ML estimates.

formula & symmetry & method & electron polaron binding [meV] \\
\hline
Br1 F3 P1 Rb1 & P$\bar{1}$, No. 2 & ML-DFT-r2SCAN & 205 \\
Ce3ThTi8Zn12O36 & P-1 & ML-DFT-r2SCAN & 316 \\
Ca4 S3 Se2 Sn1 & R$\bar{3}$m, No. 166 & ML-DFT-r2SCAN & 57 \\
F7 P1 Zn1 & Imma, No. 74 & ML-DFT-r2SCAN & 223 \\
Li2Ga2Bi2Mo3Se10 & Imm2 & ML-r2SCAN+rVV10 and r2SCAN & 11 \\
CdGa20P20S & P3 & ML-DFT-r2SCAN & 13 \\
As1 Ba2 Bi1 Ca2 O1 & I4mm, No. 107 & ML-r2SCAN+rVV10 and r2SCAN & 23 \\
Ca4 O1 Sb2 & I4/mmm, No. 139 & ML-r2SCAN+rVV10 and r2SCAN & 27 \\
Ba2 Ca1 N2 O12 Si6 & P1, No. 1 & ML-DFT-r2SCAN & 150 \\
silver antimony sulfide (AgSbS$_{2}$) & I$\bar{4}$2d, No. 122 & ML-DFT-r2SCAN & 18 \\
Cs1 S2 Y1 & P6$_{3}$/mmc, No. 194 & ML-r2SCAN+rVV10 and r2SCAN & 67 \\
Na14P2O3N6 & P-3 & ML-DFT-r2SCAN & 103 \\
Zn3P11 & Cm & ML-DFT-r2SCAN & 8 \\
Ba2P2Se6 & R-3 & ML-r2SCAN+rVV10 and r2SCAN & 28 \\
InCoO3 & Pnma & ML-r2SCAN+U & 78 \\
SrCa3Sc2Ga2Te10 & R3m & ML-r2SCAN+rVV10 and r2SCAN & 17 \\
calcium sulfite (CaSO$_{3}$) & P2$_{1}$/c, No. 14 & ML-DFT-r2SCAN & 287 \\
In1 La1 S3 & Cmc2$_{1}$, No. 36 & ML-r2SCAN+rVV10 and r2SCAN & 53 \\
Bi1 In3 S6 Te12 Y8 & R3, No. 146 & ML-DFT-r2SCAN & 37 \\
CaC4O4 & I4/mcm & ML-DFT-r2SCAN & 241 \\
Br1 F3 Rb1 Sb1 & P$\bar{1}$, No. 2 & ML-DFT-r2SCAN & 155 \\
Cs14P2O3N6 & P-3 & ML-DFT-r2SCAN & 69 \\
Cu1 Ge1 Nd3 Se7 & P6$_{3}$, No. 173 & ML-DFT-r2SCAN & 27 \\
Ga1 Li3 O4 Rb2 & Ibam, No. 72 & ML-DFT-r2SCAN & 135 \\